Surrogate-model predictions

HfZrO₄ (No. 7), pair made of Zn replacing Zr and La replacing Hf, an ordered alloy by ML-DFT-HSE06 => E_bind for neutral defects (> 0 is attractive) 1.2 eV
fluorite CaF₂, pair made of Zn replacing Ca and Y replacing Ca by surrogate DFT-HSE06 => E_bind for Y_Ca (q = +1) + Zn_Ca (q = +1) -> (Y_Ca-Zn_Ca) (q = +2) (> 0 is attractive) -0.11 eV
β-Si3N4 (P63/m), Ga on Si's site next to a vacancy of Si by ML-predicted DFT-HSE06 (remark: shallow levels aren't counted) => transition level ε(-1/-2) measured down from the CBM 4.08 eV
hexagonal La₂O₃ (No. 164), pair made of an interstitial N atom and Na replacing La by estimated DFT-HSE06 (remark: shallow levels aren't counted) => transition level ε(+1/0) measured from the VBM 1.75 eV
diamond-cubic Ge (Fd-3m), Zn on Ge's site next to a vacancy of Ge by ML-predicted DFT-HSE06 (remark: shallow levels aren't counted) => transition level ε(-1/-2) measured from the VBM 0.29 eV
wurtzite GaN (No. 186), pair made of an interstitial F atom and C replacing N by ML-estimated DFT-HSE06 => E_bind for EF at the CBM (> 0 is attractive) -0.46 eV
ZrO₂ (No. 14), vanadium diffusing interstitially, monoclinic, charge state +1 by ML-DFT-r2SCAN => migration barrier 2.65 eV
zinc-blende InP, pair made of Nb replacing In and Hf replacing In by ML-estimated DFT-HSE06 => E_bind for Hf_In (q = +1) + Nb_In (q = +1) -> (Hf_In-Nb_In) (q = +2) (> 0 is attractive) -0.23 eV